Compound	Symmetry	Functional	Onset of direct absorption at 10 per μm [eV]
Cu3MnRhO6	C2	ML-r2SCAN+U shifted to the HSE06 gap	1.80
CeHPo	C2, #5	ML-r2SCAN shifted to the HSE06 gap	2.51